Task: estimate the ML-r2SCAN + SOC result for C20H28N4NiO14 [P-1].
Answer: VB spin splitting 0.00 meV

Q: What does ML-r2SCAN + SOC give for DyCdPO [P4/nmm, No. 129]?
A: The VB spin splitting is 0.00 meV.